However they are worded, all statements below give machine-learned estimates of the named method's results, not calculations or measurements. Some random noise has been added.

The pairing energy (isolated neutral defects minus neutral pair, positive if bound) obtained with ML-HSE06 for the Co_B substitutional defect and a single W interstitial in adjacent positions in the BAs lattice is 1.7 eV.
Note that the ML-r2SCAN impurity-modified work of separation for Ga(010) deposited over a sheet density of 2.5e14 O atoms per cm² on TiSi(001) (FeB structure) (remark: not checked against measurements) is about 1.3 J/m².
ML-HSE06 puts the total association energy (energy released when the vacancy and all dopants come together, all species neutral) for a complex of one vacancy and two Mg and two As on adjoining lattice sites in Si (Fd-3m) at 7.0 eV.
Question: For a monovacancy with two In and one Sb substituted in its first shell in germanium, what is the total binding energy (energy released on assembling the neutral cluster from isolated neutral defects) in ML-HSE06? Answer: 3.4 eV.
The ML-HSE06 number for the pair dissociation energy (energy needed to split the neutral pair into isolated neutral defects) of the O interstitial adjacent to substitutional Pt in germanium is about 0.4 eV.
For an extra Pd atom between lattice sites at the Ca5Si3 (relaxed from COD 1525743)/Ge(111) interface (remark: an idealized interface), we find the ML-r2SCAN interface segregation energy (referenced to the dopant inside the semiconductor, negative if the best interface site attracts it) to be -1.9 eV.
Checked the ML-HSE06 binding energy (cost of moving the two defects far apart, all species neutral) for the H_i defect as a nearest neighbour of a substitutional Zn atom in germanium and got 1.50 eV.
The ML-HSE06 data give the stepwise interstitial binding energy for an extra Pd atom between lattice sites bound to a dopant-vacancy complex of composition Mg4V in Ge (Fd-3m) (remark: all defects neutral) as 2.2 eV.
As for a layer of Cr(110) on a substrate of X2 oxyorthosilicate-type Y2SiO5(001) with an amount of F equivalent to 0.58 ML sandwiched between them (remark: this method failed a lab check: a work of adhesion's change between two substrates), the work of separation with ML-r2SCAN+rVV10 comes out at 1.4 J/m2.
